{"formula": "Ba4La3YRh6", "sg": "P-3m1", "xc": "ML-r²SCAN", "formation enthalpy [eV atom⁻¹]": -0.48}
{"formula": "sodium lutetium sulfide (NaLuS₂)", "sg": "C2/m", "xc": "ML-r²SCAN", "remark": "without LO-TO splitting", "highest Γ-point phonon frequency [1/cm]": 286}
{"formula": "Mg₁₆Sn₁₅SiP₃₂", "sg": "I4̄", "xc": "ML-r²SCAN", "incompressibility [GPa]": 64}
{"formula": "K₅(O₂)Br₃", "sg": "Pcca", "xc": "ML-r2SCAN+rVV10", "shear modulus μ [GPa]": 9.6}
{"formula": "Rb₂AgAlSb₂(010) slab", "sg": "Ibam", "case": "from the bulk band edges", "xc": "ML-r2SCAN+rVV10", "ionisation energy [eV]": 1.80}
{"formula": "Ni₃AuGe₄", "sg": "Pm", "xc": "ML-r²SCAN", "ωp [eV]": 4.87}
{"formula": "LaGd2CSeCl3", "sg": "P21/c", "xc": "ML-HSE06", "predicted electronic band gap [eV]": 1.49}
{"formula": "single-layer WSi₂N₄ contacted by Ti₃C₂Cl₂", "xc": "ML-r2SCAN+rVV10 with HSE06 band edges", "remark": "this method failed a lab check", "φBn [eV]": 1.90}
{"formula": "bilayer CaCu3Cl2(OH)6", "xc": "ML-r2SCAN+rVV10", "remark": "this method failed a lab check", "work of adhesion [J/m2]": 0.730}
{"formula": "Sn2BN", "sg": "P-6m2", "xc": "ML-r2SCAN, quasi-harmonic to first order", "αV/3 at 300 K (r2SCAN) [×10⁻⁶ K⁻¹]": 9.6}
{"formula": "Ba₈Th₂Cu₂BRh₆(311) slab", "sg": "Fm3̄m", "xc": "ML-r²SCAN", "work function [eV]": 2.25}
{"formula": "SmGG (Sm₃Ga₅O₁₂)", "sg": "Ia3̄d", "xc": "ML-r²SCAN", "remark": "without LO-TO splitting", "highest Γ-point phonon frequency [1/cm]": 731}
{"formula": "NiPtGe(001) slab", "sg": "P4/nmm", "xc": "ML-r²SCAN", "H adsorption energy (r2SCAN) [eV]": -0.02}
{"formula": "In0.25Ga0.75As0.3125Sb0.6875/In0.625Al0.375As0.5Sb0.5 on GaSb(001)", "xc": "ML-HSE06 + SOC", "remark": "this method failed a lab check", "conduction band lineup (In₀.₆₂₅Al₀.₃₇₅As₀.₅Sb₀.₅ measured from In₀.₂₅Ga₀.₇₅As₀.₃₁₂₅Sb₀.₆₈₇₅) [eV]": 0.22}
{"formula": "Ni₂Co₃O₈", "sg": "C2/m", "xc": "ML-HSE06", "predicted electronic band gap [eV]": 0.71}
{"formula": "disodium selenide (Na₂Se)", "sg": "Fm3̄m", "case": "nitrogen atom occupying a selenium lattice site (N(Se)), growth conditions giving the lowest defect formation energy", "xc": "ML-r2SCAN with HSE06 band edges", "remark": "further charges may be stable", "ΔHf (EF = E_VBM + Eg/2) [eV]": 2.61}